Machine-learning estimates, not calculations

At the ML-estimated HSE06 level, the (Zn_Ge + In_Ge) complex in tetragonal germanium dioxide shows a pair binding energy for (In_Ge–Zn_Ge) (q = -3) from In_Ge (q = -1) + Zn_Ge (q = -2) (positive means attraction) of -0.79 eV.